# Neural-network predictions for materials that may not exist (not calculations)

Formula; Symmetry; Method; Result
cubic Mn3In; Pm-3m; ML-r2SCAN; λ × ρ0 15 ×10⁻¹⁶ Ω m²
tetragonal Sr4Hf12Zn3Cu2N10; P4/mmm; ML-r2SCAN+rVV10; solar absorptance αs (opaque) 51 %
orthorhombic Ca2BiO3; Immm; ML-r2SCAN+rVV10; net magnetic moment μ 0.00 Bohr magnetons per atom
tetragonal ScMgCr; P4/nmm; ML-r2SCAN; −ε′/ε″ (633 nm) 0.2
Cu3Mo2Pb2O14; P-1; ML-r2SCAN+rVV10; magnetization 0.01 T
tetragonal BaPuTi2SnO10; P4_2/mcm; ML-r2SCAN shifted to the HSE06 gap; optical birefringence at 589 nm 0.10
film of orthorhombic Ag2O3(010) on rhombohedral InF3(0001); -; ML-r2SCAN+rVV10; minimum interfacial distance 2.0 Å
rhombohedral AuAsSe3; R-3; ML-r2SCAN+rVV10; ρ 7.0 g/cm³